Rough figures, taken from calculations and perturbed at random.

According to approximate HSE06 with spin–orbit coupling, the conduction-band edge of GaAs0.75P0.25 above that of In0.25Ga0.75As0.1875P0.8125 for In0.25Ga0.75As0.1875P0.8125/GaAs0.75P0.25 on GaAs0.75P0.25(001) equals about 0.13 eV.
Estimated conduction-band edge of In0.6875Ga0.3125As above that of In0.375Al0.625As for the In0.375Al0.625As/In0.6875Ga0.3125As heterojunction grown on InP(001) (approximate HSE06 with spin–orbit coupling): -0.55 eV.
Evaluating the conduction-band edge of In0.4375Al0.5625As above that of In0.6875Ga0.3125P for the In0.6875Ga0.3125P/In0.4375Al0.5625As heterojunction grown on InP(001) with approximate HSE06 with spin–orbit coupling gives about 0.1 eV.
The approximate HSE06 with spin–orbit coupling result for the conduction-band edge of In0.125Ga0.875As0.5P0.5 above that of GaP of the GaP/In0.125Ga0.875As0.5P0.5 heterojunction grown on AlAs0.0625P0.9375(001) is about 0.20 eV.
In this work, the conduction-band edge of Al0.875Ga0.125N above that of Al0.3125Ga0.6875N for the Al0.3125Ga0.6875N/Al0.875Ga0.125N heterojunction grown on GaN(0001) at the approximate HSE06 with spin–orbit coupling level is about 0.71 eV.
The value we adopt for the approximate HSE06 with spin–orbit coupling conduction-band edge of In0.375Al0.625As0.9375P0.0625 above that of In0.9375Ga0.0625As0.75P0.25 of the In0.9375Ga0.0625As0.75P0.25/In0.375Al0.625As0.9375P0.0625 heterojunction grown on InP(110) is about 0.81 eV.
According to approximate HSE06 with spin–orbit coupling, the conduction-band edge of Hg0.25Mg0.75S above that of Cd0.6875Mg0.3125S for Cd0.6875Mg0.3125S/Hg0.25Mg0.75S on MgS0.5625Se0.4375(001) equals 0.45 eV.
Modelling the Al0.5625Ga0.4375P/AlP heterojunction grown on AlP(001) with approximate HSE06 with spin–orbit coupling, one finds that the conduction-band edge of AlP above that of Al0.5625Ga0.4375P is about -0.20 eV.
Turning to Si0.9375Sn0.0625/Si0.40625Ge0.59375 on Si(001), the approximate HSE06 with spin–orbit coupling conduction-band edge of Si0.40625Ge0.59375 above that of Si0.9375Sn0.0625 amounts to 0.31 eV.
For a system consisting of the Al0.125Ga0.875As/Ge heterojunction grown on Ge(110) (remark: this method failed a lab check: barrier for electrons), the approximate HSE06 with spin–orbit coupling conduction-band edge of Ge above that of Al0.125Ga0.875As is -0.02 eV.
